Machine-learning estimates, not calculations

Task: estimate the ML-HSE06 hybrid DFT result for Pt on Si's site next to vanadium (V, which isn't a vacancy) on Si's site in diamond cubic Si [Fd-3m].
Answer: binding energy (positive if they attract) (Pt_Si(-1) + vanadium_Si(0) → Pt_Si–vanadium_Si(-1)) 1.12 eV

Q: What does ML-predicted HSE06 hybrid DFT give for Ca on Al's site next to Mn on Al's site in wurtzite AlN [P63mc]?
A: The binding energy (positive if they attract) (Ca_Al(-1) + Mn_Al(0) → Ca_Al–Mn_Al(-1)) is 0.3 eV.

Q: What does ML-HSE06 hybrid DFT give for substitutional As on the Ca site paired with a F interstitial in fluorite CaF₂ (remark: shallow levels aren't counted)?
A: The transition level above valence band (-2/-4) is 8.35 eV.

Task: estimate the ML-predicted HSE06 hybrid DFT result for substitutional Si on the O site paired with substitutional Y on the Sn site in tetragonal SnO (remark: shallow levels aren't counted).
Answer: transition level above valence band (+2/+1) 0.13 eV

Task: estimate the ML-predicted HSE06 hybrid DFT result for antisite O on the Hf sublattice paired with a Mn interstitial in m-HfO₂.
Answer: binding energy (positive if they attract) (O_Hf(-1) + Mn_i(0) → O_Hf–Mn_i(-1)) 3.35 eV

Task: estimate the estimated HSE06 hybrid DFT result for Cd on B's site next to Re on B's site in h-BN [P63/mmc] (remark: shallow levels aren't counted).
Answer: transition level below conduction band (0/-1) 1.48 eV

Q: What does ML-estimated HSE06 hybrid DFT give for substitutional B on the Sr site paired with substitutional Hf on the Ti site in antiferrodistortive TiSrO₃?
A: The binding energy (positive if they attract) (B_Sr(+2) + Hf_Ti(0) → B_Sr–Hf_Ti(+2)) is 0.15 eV.

Q: What does estimated HSE06 hybrid DFT give for Pt on Ge's site next to Sb on Ge's site in diamond-cubic Ge [Fd-3m] (remark: shallow levels aren't counted)?
A: The transition level above valence band (0/-1) is 0.44 eV.